## PtS2(0001) [P-3m1]/Ba2CaWO6(001) [I4/m] heterointerface
ML-r²SCAN+rVV10 with HSE06 band edges results
valence offset (film less substrate): 0.7 eV

## As2Te3(100) [C2/m]/ZnSiO3(110) [C2/c] heterointerface
ML-r²SCAN+rVV10 with HSE06 band edges results
valence offset (film less substrate): 3.6 eV

## Fm-3m BaO(100) on C2/c CaGa4O7(100)
ML-r²SCAN+rVV10 with HSE06 band edges results
valence offset (film less substrate): 1.2 eV

## ZnO(11-20) [P63mc]/PbS(100) [Fm-3m] heterointerface
ML-r²SCAN+rVV10 with HSE06 band edges results
valence offset (film less substrate): -1.9 eV

## CaIn2P2(0001) [P63/mmc]/Si3Ge(210) [P-4m2] [diamond structure (310)] heterointerface
ML-r²SCAN+rVV10 with HSE06 band edges results
valence offset (film less substrate): 0.2 eV

## SrCaSi(001) [Pnma]/BaMg2Bi2(0001) [P-3m1] heterointerface
ML-r²SCAN+rVV10 with HSE06 band edges results
valence offset (film less substrate): 0.0 eV

## CaO(100) [Fm-3m]/KTaO3(110) [Pm-3m] heterointerface
ML-r²SCAN+rVV10 with HSE06 band edges results
valence offset (film less substrate): 2.0 eV

## CaCd2As2(0001) [P-3m1]/InGaO3(0001) [P63/mmc] heterointerface
ML-r²SCAN+rVV10 with HSE06 band edges results
valence offset (film less substrate): 3.6 eV

## F-43m NdPdBi(110) on Ia-3 In2O3(110)
ML-r²SCAN+rVV10 with HSE06 band edges results
remark: 4f levels left out
valence offset (film less substrate): 3.2 eV

## ZnSe(110) [F-43m]/Ca2GeO4(100) [Pnma] heterointerface
ML-r²SCAN+rVV10 with HSE06 band edges results
valence offset (film less substrate): 1.7 eV

## Cu2ZnSnS4(100) [I-4]/Ca2ZnN2(001) [I4/mmm] heterointerface
ML-r²SCAN+rVV10 with HSE06 band edges results
valence offset (film less substrate): -0.7 eV

## InN(0001)A [P63mc]/GaAs(111)B [F-43m] heterointerface
ML-r²SCAN+rVV10 with HSE06 band edges results
valence offset (film less substrate): -1.0 eV

## P2/c ZnWO4(010) on P21/c LaTaO4(100)
ML-r²SCAN+rVV10 with HSE06 band edges results
valence offset (film less substrate): -0.3 eV

## TiO2(112) [I41/amd]/ZrGeO4(001) [I41/a] heterointerface
ML-r²SCAN+rVV10 with HSE06 band edges results
valence offset (film less substrate): 0.6 eV

## R-3m LaCuO2(01-12) on C2/c Ba2ZnO3(001), fit 3
ML-r²SCAN+rVV10 with HSE06 band edges results
valence offset (film less substrate): 0.7 eV

## Pnma BaCO3(001) on F-43m BP(111)B
ML-r²SCAN+rVV10 with HSE06 band edges results
valence offset (film less substrate): -3.2 eV